Formula; Theory; Remark; Result
interface of SrZr0.75Hf0.25O3 with BiGa0.5Y0.5O3, (001) orientation, at the in-plane lattice constant of YScO3; an ML model of a dielectric-dependent hybrid + SOC; this method failed a lab check; valence band discontinuity ΔEv (positive if higher in SrZr0.75Hf0.25O3) -1.30 eV
interface of β-Al1.5Ga0.5O3 with β-Al0.5In0.25Ga1.25O3, (001) orientation, at the in-plane lattice constant of β-Al0.25In0.25Ga1.5O3; an ML model of a dielectric-dependent hybrid + SOC; this method failed a lab check; valence band discontinuity ΔEv (positive if higher in β-Al1.5Ga0.5O3) -0.32 eV
interface of BaTiO3 with Sr0.5Ca0.5ZrO3, (001) orientation, at the in-plane lattice constant of Ba0.5Pb0.5Hf0.5Ti0.5O3; an ML model of a dielectric-dependent hybrid + SOC; this method failed a lab check; valence band discontinuity ΔEv (positive if higher in BaTiO3) 0.89 eV
interface of β-In0.5Ga1.5O3 with β-Al1.25In0.25Ga0.5O3, (−201) orientation, at the in-plane lattice constant of β-Al0.25In0.25Ga1.5O3; an ML model of a dielectric-dependent hybrid + SOC; this method failed a lab check; valence band discontinuity ΔEv (positive if higher in β-In0.5Ga1.5O3) 0.44 eV